Machine-learning estimates, not calculations

ML-estimated r2SCAN+rVV10 run on Cr2AlC(0001) (P63/mmc) deposited on Nb5Si3(110) (I4/mcm) finished: work of separation = 4.83 J/m²
ML-estimated r2SCAN+rVV10 run on SnSe2(0001) (P-3m1) deposited on K2O(111) (Fm-3m) finished: work of separation = 0.45 J/m²
ML-estimated r2SCAN+rVV10 run on GaGeTe(0001) (R-3m) deposited on SrSb2O6(10-11) (P-31m) finished: work of separation = 0.35 J/m²
ML-estimated r2SCAN+rVV10 run on Zr5Te4(110) (I4/m) deposited on Co(10-10) (P63/mmc) finished: work of separation = 2.03 J/m²